Predictions of a model fitted to DFT for materials that may not exist (not first-principles results):

ML-r2SCAN+rVV10 with HSE06 band edges gives ZrGeTe4(010) [Cmc2_1]/BeS(110) [F-43m] a valence band step from BeS to ZrGeTe4 of 2.27 eV.

ML-r2SCAN+rVV10 with HSE06 band edges predicts that Cu2CdGeSe4(001) [I-42m]/RbPrSe2(10-14) [R-3m] (remark: 4f levels left out) has a valence band step from RbPrSe2 to Cu2CdGeSe4 of 0.44 eV.

ML-r2SCAN+rVV10 with HSE06 band edges gives BaTiO3(110) [P4mm]/LaAlO3(10-14) [R-3c] a valence band step from LaAlO3 to BaTiO3 of 0.02 eV.

ML-r2SCAN+rVV10 with HSE06 band edges predicts that Fm-3m LiCl(100) on P63/mmc BN(0001) has a valence band step from BN to LiCl of -1.04 eV.

ML-r2SCAN+rVV10 with HSE06 band edges predicts that KF(100) [Fm-3m]/CuGaSe2(110) [I-42d] has a valence band step from CuGaSe2 to KF of -3.67 eV.

ML-r2SCAN+rVV10 with HSE06 band edges predicts that BN(110) [F-43m]/SrTiO3(110) [Pm-3m], coincidence cell 2 has a valence band step from SrTiO3 to BN of 1.36 eV.

ML-r2SCAN+rVV10 with HSE06 band edges gives SnSe2(0001) [P-3m1]/ZnSe(100) [F-43m] a valence band step from ZnSe to SnSe2 of -0.86 eV.

ML-r2SCAN+rVV10 with HSE06 band edges predicts that Fm-3m CaS(100) on Fm-3m BaSe(100) has a valence band step from BaSe to CaS of -0.35 eV.

ML-r2SCAN+rVV10 with HSE06 band edges predicts that P4mm PbTiO3(100) on Pmc21 ScAlN2(010) [wurtzite (10-10)] has a valence band step from ScAlN2 to PbTiO3 of -0.58 eV.

ML-r2SCAN+rVV10 with HSE06 band edges gives InGaP2(100) [P-4m2] [zincblende (110)]/Si(110) [Fd-3m], coincidence cell 2 a valence band step from Si to InGaP2 of -0.24 eV.

ML-r2SCAN+rVV10 with HSE06 band edges gives P42/mnm MgSb2O6(001) on P21/c Pb2O3(100) a valence band step from Pb2O3 to MgSb2O6 of -0.84 eV.

ML-r2SCAN+rVV10 with HSE06 band edges predicts that Fm-3m MgO(100) on I4/mcm TlInSe2(211) has a valence band step from TlInSe2 to MgO of -1.97 eV.

ML-r2SCAN+rVV10 with HSE06 band edges predicts that Fd-3m La2Zr2O7(110) on R-3m YOF(0001), fit 2 has a valence band step from YOF to La2Zr2O7 of 0.44 eV.

ML-r2SCAN+rVV10 with HSE06 band edges gives I4/mmm Ca4Bi2O(001) on R3m BaTiO3(11-20) a valence band step from BaTiO3 to Ca4Bi2O of 3.87 eV.

ML-r2SCAN+rVV10 with HSE06 band edges gives SnO2(100) [P4_2/mnm]/InGaZnO4(11-20) [R3m] a valence band step from InGaZnO4 to SnO2 of -0.91 eV.

ML-r2SCAN+rVV10 with HSE06 band edges predicts that CaBr2(010) [Pnnm]/La2SiO5(100) [P2_1/c] has a valence band step from La2SiO5 to CaBr2 of 0.31 eV.

ML-r2SCAN+rVV10 with HSE06 band edges predicts that AcCl3(10-10) [P6_3/m]/WSe2(0001) [P6_3/mmc] has a valence band step from WSe2 to AcCl3 of -3.39 eV.

ML-r2SCAN+rVV10 with HSE06 band edges gives ZrSe3(001) [P2_1/m]/Li2S(110) [Fm-3m], coincidence cell 2 a valence band step from Li2S to ZrSe3 of 0.23 eV.

ML-r2SCAN+rVV10 with HSE06 band edges gives P3221 SiO2(10-10) on Immm Na2PtO2(001), fit 3 a valence band step from Na2PtO2 to SiO2 of -3.46 eV.

ML-r2SCAN+rVV10 with HSE06 band edges gives ZnSnSb2(101) [I-42d]/CuPN2(101) [I-42d] a valence band step from CuPN2 to ZnSnSb2 of 1.39 eV.

ML-r2SCAN+rVV10 with HSE06 band edges gives I4/mmm Rb2HgO2(001) on Fm-3m RbI(100) a valence band step from RbI to Rb2HgO2 of 0.98 eV.

ML-r2SCAN+rVV10 with HSE06 band edges gives SrF2(110) [Fm-3m]/Y3TaO7(110) [C222_1] a valence band step from Y3TaO7 to SrF2 of -3.14 eV.

ML-r2SCAN+rVV10 with HSE06 band edges predicts that MoS2(0001) [P6_3/mmc]/CaO(100) [Fm-3m] has a valence band step from CaO to MoS2 of -0.02 eV.

ML-r2SCAN+rVV10 with HSE06 band edges gives SrIn2P2(0001) [P6_3/mmc]/Cs2O(0001) [R-3m] a valence band step from Cs2O to SrIn2P2 of 0.05 eV.

ML-r2SCAN+rVV10 with HSE06 band edges predicts that RbHoO2(10-14) [R-3m]/CdS(110) [F-43m] (remark: 4f levels left out) has a valence band step from CdS to RbHoO2 of -0.07 eV.

ML-r2SCAN+rVV10 with HSE06 band edges gives PdSe(110) [P4_2/mbc]/YF3(010) [Pnma] a valence band step from YF3 to PdSe of 4.59 eV.

ML-r2SCAN+rVV10 with HSE06 band edges predicts that Ba2ZnBi2(010) [Ibam]/WSe2(0001) [P6_3/mmc] has a valence band step from WSe2 to Ba2ZnBi2 of 1.43 eV.

ML-r2SCAN+rVV10 with HSE06 band edges gives CsF(100) [Fm-3m]/InGaAs2(100) [P-4m2] [zincblende (110)] a valence band step from InGaAs2 to CsF of -3.77 eV.

ML-r2SCAN+rVV10 with HSE06 band edges gives NaBr(100) [Fm-3m]/TiNiSn(110) [F-43m] a valence band step from TiNiSn to NaBr of -3.92 eV.

ML-r2SCAN+rVV10 with HSE06 band edges gives CdS(0001)B [P6_3mc]/Li2CeP2(0001) [P-3m1], coincidence cell 2 a valence band step from Li2CeP2 to CdS of -0.72 eV.

ML-r2SCAN+rVV10 with HSE06 band edges predicts that PtAs2(100) [Pa-3]/MgRh2O4(110) [Fd-3m], coincidence cell 2 has a valence band step from MgRh2O4 to PtAs2 of 0.89 eV.

ML-r2SCAN+rVV10 with HSE06 band edges gives ZnSe(100) [F-43m]/InGaAs2(112) [P-4m2] [zincblende (110)] a valence band step from InGaAs2 to ZnSe of -0.90 eV.